Estimated by a model fitted to DFT

[ML-predicted r²SCAN+rVV10] hexagonal YGa2(0001)/cubic CoAl(100) interface: work of separation = 4.7 J/m²